- In4Y3Ca3P3O9 (P-1, no. 2), temperature: 300 K: ML-r2SCAN meta-GGA four phonon percent of heat carrying phonons scattering 12.1
- Fe2Al2Gd3LaO12 (Pnma, no. 62), temperature: 300 K: ML-r2SCAN meta-GGA four phonon percent of heat carrying phonons scattering 5.04
- InCuLiF6 (C2/c, no. 15), temperature: 300 K: ML-r2SCAN+U four phonon percent of heat carrying phonons scattering 10.3
- Fr2NaLuBr6 (Fm-3m), at 300 K: ML-r2SCAN+rVV10 four phonon percent of heat carrying phonons scattering 23.7
- Li6In4Sb2Mo2O19 (Cm, no. 8), temperature: 300 K: ML-r2SCAN meta-GGA four phonon percent of heat carrying phonons scattering 5.31
- Zn2HgTe3 (Cmc21, no. 36), temperature: 300 K: ML-r2SCAN+rVV10 four phonon percent of heat carrying phonons scattering 25.2
- ordered GaSb0.5P0.5 (I-42d, no. 122), temperature: 300 K: ML-r2SCAN+rVV10 four phonon percent of heat carrying phonons scattering 10.3
- Sr2CuAs2O8 (C2/m, no. 12), temperature: 300 K: ML-r2SCAN meta-GGA four phonon percent of heat carrying phonons scattering 22.1
- SnGa4Sb2S (I-42m, no. 121), temperature: 300 K: ML-r2SCAN+rVV10 four phonon percent of heat carrying phonons scattering 11.6
- ScVWO7 (R-3m), at 300 K: ML-r2SCAN meta-GGA four phonon percent of heat carrying phonons scattering 32.2
- Mn4PbO8 (C2/m, no. 12), temperature: 300 K: ML-r2SCAN+U four phonon percent of heat carrying phonons scattering 10.5
- RhZnF6 (R-3, no. 148), temperature: 300 K: ML-r2SCAN+U four phonon percent of heat carrying phonons scattering 11.0